To the reader: each result here is what a machine-learned model estimates the named functional would give, not a calculation or measurement. Some random noise has been added.

The value we adopt for the estimated r2SCAN relaxed work of adhesion of TiN(001) deposited over Ti at 2.5 atoms per nm² on Mo-terminated Mo<sub>2</sub>B(001) (remark: not checked against measurements) is 2.07 J/m².
In this work, the relaxed work of adhesion for the CoAl(110)/MoB<sub>2</sub>(01-12) interface after the addition of O at 1/2 monolayer coverage (remark: not checked against measurements) at the estimated r2SCAN level is 1.35 J/m².
We consider the Re(0001)/MgWO<sub>4</sub>(-111) stack with B at 0.79 monolayer coverage between the layers (remark: this method failed a lab check: a work of adhesion's change between two substrates), for which the estimated r²SCAN+rVV10 work of separation (relaxed, with the impurity staying on whichever surface gives the lower energy) is 1.23 J/m².
With the estimated r2SCAN functional, the interfacial work of separation (both surfaces relaxed, impurity retained by the one that binds it more strongly) for Nb(110) in contact with MgO(001) across an interface containing B at a coverage of 0.89 ML (remark: not checked against measurements) works out to about 0.7 J/m².
If you need the relaxed separation work for Rh(111)/La<sub>2</sub>SiO<sub>5</sub>(100) with Si impurities at 9.5e14 cm⁻² between film and substrate (remark: not checked against measurements), estimated r2SCAN gives about 1.1 J/m².
Estimated work of separation after relaxation for W(110) on La<sub>2</sub>SiO<sub>5</sub>(-101) with 4.1 Ti atoms per square nanometre between them (remark: not checked against measurements) (estimated r2SCAN): about 1.1 J/m².
[estimated r2SCAN] The film-substrate work of separation (including relaxation, with the impurity remaining on the surface where it is more stable) for Pd(001) deposited over 1.0e15 P atoms per square centimetre on SrMoO<sub>3</sub>(110) (remark: not checked against measurements) is about 1.2 J/m².
Note that the estimated r2SCAN relaxed work of separation (impurity left on the energetically preferred surface) for the TiN(001)-on-CoSi(001) interface carrying P impurities at 1.3e15 cm⁻² (remark: not checked against measurements) is 0.9 J/m².
Based on estimated r2SCAN, the film-substrate work of separation (including relaxation, with the impurity remaining on the surface where it is more stable) for Si<sub>2</sub>N<sub>2</sub>O(010) covered first with H at 5.8 atoms per nm² and then with In(101) (remark: not checked against measurements) is estimated at 0.13 J/m².
For the relaxed separation energy per unit area for the In(101)/ScB<sub>2</sub>(10-11) interface after the addition of F at an areal density of 9.6 nm^-2 (remark: this method has passed no lab check, and failed one on pairs that react), the estimated r²SCAN+rVV10 value is 0.6 J/m².
Checked the estimated r²SCAN+rVV10 work of separation (relaxed separated slabs minus the joined interface, per unit area, with the impurity on its preferred side) for Os(0001)/Ni<sub>2</sub>Si(210) with 4.8e14 B atoms per square centimetre between film and substrate (remark: this method has passed no lab check, and failed one on pairs that react) and got 4.5 J/m².
For the relaxed work of separation (cost per unit area of detaching the film, with the impurity on the more favourable face) for Tl(0001) on TaSi<sub>2</sub>(10-11) with Ti at a dose of 1.4e15 cm^-2 where the two meet (remark: this method has passed no lab check, and failed one on pairs that react), the estimated r²SCAN+rVV10 value is 2.18 J/m².
Note on a layer of Ce(001) on a substrate of Ta<sub>2</sub>C(01-12) with 1.8e14 atoms/cm² of Cl sandwiched between them (remark: not checked against measurements): work of separation (relaxed separated slabs minus the joined interface, per unit area, with the impurity on its preferred side) with estimated r2SCAN is 2.69 J/m².
In this work, the separation energy per unit area (after relaxation, impurity kept on the side that minimizes the energy) for a film of Cu(111) on TiN(001) with 7.0e14 O atoms per square centimetre at the interface (remark: not checked against measurements) at the estimated r2SCAN level is 1.7 J/m².
Property: relaxed separation energy per unit area; system: MoO<sub>3</sub>(100) covered first with an amount of C equivalent to 0.67 ML and then with Ru(0001) (remark: this method failed a lab check: a work of adhesion's change between two substrates); estimated r²SCAN+rVV10 value: about 1.13 J/m².
Next is a layer of CuZn(110) on a substrate of Ni<sub>2</sub>Si(210) with a sheet density of 3.2e14 N atoms per cm² sandwiched between them (remark: this method has passed no lab check, and failed one on pairs that react), where estimated r²SCAN+rVV10 puts the impurity-modified work of separation at about 2.71 J/m².
